Rough figures, taken from calculations and perturbed at random

| formula | system | method | result |
|---|---|---|---|
| m-HfO2 | (Zr_Hf + Zr_Hf) complex | approximate HSE06 | binding energy of the complex (energy released on pairing) for Zr_Hf′ + Zr_Hf^× ⇌ (Zr_Hf-Zr_Hf)′ 0.26 eV |
| 4H-SiC | (B_C + Ge_Si) complex | approximate HSE06 | binding energy of the complex (energy released on pairing) for B_C^• + Ge_Si^× ⇌ (B_C-Ge_Si)^• 0.1 eV |